According to ML-r2SCAN+rVV10 with HSE06 band edges, Pt(111) on CeO2(110) (fluorite structure) has a Schottky barrier to the conduction band of 1.2 eV.
At the ML-r²SCAN level, the (010) surface of ScGaHfO5 (space group Pnma) shows an ionization potential (IP) of 7.5 eV.
According to ML-r2SCAN+rVV10 with HSE06 band edges, the interface between Ag(111) and CaTiO3(001) has a Schottky barrier to the conduction band of 0.4 eV.
At the ML-r2SCAN+rVV10 with HSE06 band edges level, the interface between V(110) and NaF(001) shows a Schottky barrier to the conduction band of 2.3 eV.
At the ML-r²SCAN level, Ta-Ga-Hf-O glass (cation ratio Ta:Ga:Hf = 49:32:19) (remark: a learned potential made the glass) shows a static relative permittivity of 15.
At the ML-r²SCAN level, La4ZnGe8 (space group Cccm) shows a predicted band gap of 0.0 eV.
According to ML-r²SCAN, La3Ru on amorphous Al2O3 (remark: a learned potential made the glass; this method failed a lab check) has an effective work function (EWF) of 3.4 eV.
At the ML-r2SCAN with HSE06 band edges level, a Cu contact on β-Ga2O3(-201) (remark: this method failed a lab check) shows a Schottky barrier to the conduction band of 1.0 eV.
At the ML-r2SCAN+rVV10 with HSE06 band edges level, orthorhombic perovskite NaMgF3(010) on tetragonal Cu2ZnGeSe4(001) shows a valence-band offset (NaMgF3 minus Cu2ZnGeSe4) of -4.9 eV.
According to ML-r²SCAN, Sc5As5Pt2Rh3 (space group P3m1) has a predicted band gap of 0.0 eV.
At the ML-r2SCAN+rVV10 with HSE06 band edges level, In(101) on MgGa2O4(001) (spinel structure) shows a Schottky barrier to the conduction band of 1.1 eV.
According to ML-r2SCAN with HSE06 band edges, the Co interstitial (Co_i) in IrF3 (space group R-3c) (defect formation energy minimized over growth conditions) (remark: further charges may be stable) has a formation energy ΔEf with the Fermi level at the center of the bandgap of 4.2 eV.